SrMg2(AsO4)2 (space group P-1) / ML-r²SCAN (remark: without LO-TO splitting) / top optical phonon 902 cm⁻¹
CaTiO3 (space group P21/m) / ML-r²SCAN (remark: without LO-TO splitting) / top optical phonon 836 cm⁻¹
CdF2 (space group Fm-3m) / ML-r²SCAN (remark: without LO-TO splitting) / top optical phonon 322 cm⁻¹
AcBr3 (space group P6_3/m) / ML-r2SCAN+rVV10 (remark: without LO-TO splitting) / top optical phonon 153 cm⁻¹
Na2ZrSi2O7 (space group P-1) / ML-r2SCAN+U (remark: without LO-TO splitting) / top optical phonon 1096 cm⁻¹
FeGa5Se8 (space group P-42m) / ML-r²SCAN (remark: without LO-TO splitting) / top optical phonon 276 cm⁻¹
Ba2SrGd2Cu2PtO10 (space group C2/m) / ML-r²SCAN (remark: without LO-TO splitting) / top optical phonon 649 cm⁻¹
ScAuO3 (space group P2_1) / ML-r²SCAN (remark: without LO-TO splitting) / top optical phonon 690 cm⁻¹